Estimates for ideal, clean interfaces

Compound, Method, Remark, Result
Im-3m K(111) on Pm-3m HoRh(111), ML-estimated r2SCAN+rVV10, -, interface separation energy 1.07 J/m^2
NbN(10-10) [P-6m2]/SrF2(111) [Fm-3m] interface, ML-estimated r2SCAN+rVV10, this method failed a lab check: work of separation, interface separation energy 0.53 J/m^2
Cr(110) on Ti-ended Ti2GaC(0001) (211 MAX structure), ML-estimated r2SCAN+rVV10, "this method has passed no lab check, and failed one on pairs that react", work of interfacial separation per unit area 4.42 J/m^2
PtIn2(111) [Fm-3m]/SrF2(110) [Fm-3m] interface, ML-estimated r2SCAN+rVV10, this method failed a lab check: work of separation, interface separation energy 0.61 J/m^2
HfSi(210) [Pnma]/Gd3NbO7(010) [Cmcm] interface, ML-estimated r2SCAN+rVV10, this method failed a lab check: work of separation, interface separation energy 1.06 J/m^2
ZrIr3(100) [Pm-3m]/Cr5B3(101) [I4/mcm] interface, ML-estimated r2SCAN+rVV10, -, interface separation energy 6.03 J/m^2
CrB(010) [Cmcm]/KGa3(112) [I-4m2] interface, ML-estimated r2SCAN+rVV10, this method failed a lab check: work of separation, interface separation energy 3.03 J/m^2
Sr2Ru3O10(10-1) [C2/m]/NdCd(100) [Pm-3m] interface, ML-estimated r2SCAN+rVV10, -, interface separation energy 5.97 J/m^2
P6222 NbSi2(0001) on R-3m PdCoO2(01-15), ML-estimated r2SCAN+rVV10, -, interface separation energy 3.41 J/m^2
Be(0001) [P63/mmc]/LaLuO3(001) [Pnma] interface, ML-estimated r2SCAN+rVV10, this method failed a lab check: work of separation, interface separation energy 1.73 J/m^2
HfGe2(010) [Cmcm]/ZrO2(001) [P42/nmc] interface, ML-estimated r2SCAN+rVV10, this method failed a lab check: work of separation, interface separation energy 2.11 J/m^2
Dy(10-10) [P63/mmc]/RbSmSe2(10-14) [R-3m] interface, ML-estimated r2SCAN+rVV10, this method failed a lab check: work of separation, interface separation energy 1.14 J/m^2